Surrogate-model predictions

FeSe2 (101)/Rh2S3 (100) junction
functional: surrogate r2SCAN+rVV10
work of separation (WoS): 2.04 J/m^2

HfTe3 (001)/Ba2NF (10-14) junction
functional: surrogate r2SCAN+rVV10
remark: this method failed a lab check: work of separation
work of separation (WoS): 0.91 J/m^2

tetragonal MoO2 (101)/MnAl (001) junction
functional: surrogate r2SCAN+rVV10
work of separation (WoS): 2.88 J/m^2

CuZn(110) on CaMoO4(112) (scheelite structure)
functional: surrogate r2SCAN+rVV10
remark: this method failed a lab check: a work of adhesion's change between two substrates
interfacial cleavage energy: 0.52 J/m^2

Li2Te (111)/MgO2H2 (0001) junction
functional: surrogate r2SCAN+rVV10
work of separation (WoS): 0.34 J/m^2

Nb2Se (001)/TiC (100) junction
functional: surrogate r2SCAN+rVV10
work of separation (WoS): 1.35 J/m^2

CdZnTe2 (100) [zincblende (110)]/Cu2CdGeTe4 (103) junction
functional: surrogate r2SCAN+rVV10
work of separation (WoS): 0.43 J/m^2

Pt (110)/LaLuO3 (100) junction
functional: surrogate r2SCAN+rVV10
remark: this method failed a lab check: work of separation
work of separation (WoS): 1.89 J/m^2

NaBr (100)/t-ZrO2 (001) junction
functional: surrogate r2SCAN+rVV10
work of separation (WoS): 0.27 J/m^2

Rh(001) on TiSi2(001) (C49 structure)
functional: surrogate r2SCAN+rVV10
remark: this method has passed no lab check, and failed one on pairs that react
interfacial cleavage energy: 5.2 J/m^2

P42/mmc PtS(110) on R-3m RbSmO2(0001)
functional: surrogate r2SCAN+rVV10
work of separation (WoS): 0.74 J/m^2

CoGa3 (100)/cubic TaN (100) junction
functional: surrogate r2SCAN+rVV10
work of separation (WoS): 2.17 J/m^2